Surrogate-model predictions

Task: estimate the ML-predicted r2SCAN+rVV10 result for I4/mcm Hf2Si(001) on R32 Ni3Se2(10-11).
Answer: ideal work of separation (W_sep) 3.45 J/m2

Task: estimate the ML-predicted r2SCAN+rVV10 result for BiGaO3(100) covered by TaNi2(112) (remark: this method failed a lab check: work of separation).
Answer: ideal work of separation (W_sep) 2.72 J/m2